Learned estimates of DFT results for possibly hypothetical materials (not calculations)

* AcS3Sb in P2_1/c, no. 14: ML-DD-r2SCANH with spin-orbit coupling estimated band gap Eg 2.91 eV
* B5Ba2LuO15Sr4 in P-42m, no. 111: ML-r²SCAN estimated band gap Eg 4.69 eV
* CaMgSi in Pnma, B on Si's site, in the growth that favours it most: ML-r2SCAN with HSE06 band edges (remark: further charges may be stable) defect formation energy at mid-gap 1.66 eV
* Al2TeS2 in I41md, neutral S vacancy, S-rich: ML-r2SCAN+rVV10 formation energy E_f 3.56 eV
* Hg0.6875Cd0.3125S0.8125Se0.1875/Ga0.0625In0.9375P interface, strained to InP (001): ML-HSE06 + SOC (remark: this method failed a lab check) conduction band lineup (second layer measured from the first layer) 0.86 eV
* ordered Ba0.75Ca0.25Se in Pm-3m, no. 221, neutral Se vacancy, under selenium-rich conditions: ML-r2SCAN+rVV10 formation energy E_f 4.88 eV
* C11H9ClO4 in P21/c: ML-r2SCAN+rVV10 effective mass of electrons 7.0 m0
* CsOH homobilayer: ML-r2SCAN+rVV10 (remark: this method failed a lab check) work of separation W_sep 0.384 J/m2
* Cs2RbCo(CN)6 in P21/c, (001) surface, from the bulk band edges: ML-r²SCAN E_vac − E_VBM 6.98 eV
* CMoSi in P2_1/c, no. 14: ML-PBEsol electrical resistivity at 300 K 34.2 uOhm cm
* P4ON6 in Pnnm: ML-r²SCAN effective mass of electrons 0.86 m0
* GaN/In0.0625Al0.25Ga0.6875N interface, strained to AlN (0001): ML-HSE06 + SOC (remark: this method failed a lab check) valence band lineup (first layer measured from the second layer) 0.08 eV
* C4H9CuNO3 in P2_1/c, no. 14: ML-r2SCAN+rVV10 shear modulus G 9.6 GPa
* N6Zn(001) in P2_1/m, no. 11, from the bulk band edges: ML-HSE06 E_vac − E_VBM 7.97 eV
* Al0.5625Ga0.4375As/In0.5Al0.5P on GaAs(001): ML-HSE06 + SOC (remark: this method failed a lab check) valence band lineup (first layer measured from the second layer) 0.46 eV
* N4PtZn2 in P2/c, no. 13: ML-r²SCAN κL (avg., isotopically pure, 300 K, r2SCAN-BTE) 6.4 W/mK
* GeMnO4 in Pnma, no. 62: ML-HSEsol estimated band gap Eg 3.20 eV
* amorphous Si57Cu33Al10 oxide: ML-r2SCAN with HSE06's shift (remark: a learned potential made the glass; this method failed a lab check) estimated Tauc gap energy ET 4.49 eV
* CaSe(100) (Fm-3m)/PtF4(010) (Fdd2): ML-r2SCAN+rVV10 with HSE06 band edges valence band lineup (film measured from the substrate) 1.73 eV
* C6H7ClO3 in Pnma, no. 62, 300 K: ML-r2SCAN+rVV10 κ_lat without phonon-isotope scattering 1.48 W/mK
* amorphous Si84Sc13Y3 oxide: ML-HSE06 (remark: a learned potential made the glass) estimated energy gap including band tails 5.92 eV
* HfMnO5Ti in Pnnm, no. 58: ML-HSE06, on the structure from r2SCAN+U ion-clamped dielectric constant 4.11
* Ga4V2O9 in C2/c: ML-r2SCAN+U and HSE06 εs 12.9
* BaS3Sn in P2_1/c, no. 14: ML-HSE06 estimated band gap Eg 2.95 eV
* Ca3Hf/amorphous HfO2 gate stack: ML-r²SCAN (remark: a learned potential made the glass) W_sep (unrelaxed) 3.02 J/m2
* H34Mn20N4O18U2 in P-1, no. 2: ML-r2SCAN+rVV10 heat of formation -1.10 eV atom⁻¹
* CdHgMg2Se4 in I-42m, no. 121, Nb dopant on a Cd site: ML-DD-RSH-CAM (remark: further charges may be stable) (1+/0) thermodynamic transition level above the valence band edge 2.33 eV
* crystalline YZrN2/amorphous ZrO2 gate stack: ML-r²SCAN (remark: a learned potential made the glass; this method failed a lab check) effective work function 3.41 eV
* F6GaInRb2 in Fm-3m, no. 225: ML-r²SCAN εs 16.1
* Co3Ge10Ni2Sr10 in C2/m, no. 12: ML-r²SCAN electrical resistivity at 300 K 114 uOhm cm
* SiC in P63mc, N on C's site: ML-HSE06 (remark: further charges may be stable) (1+/0) thermodynamic transition level above the valence band edge 2.94 eV
* La3Si4Sr(110) in Imm2, no. 44: ML-r²SCAN work function 2.71 eV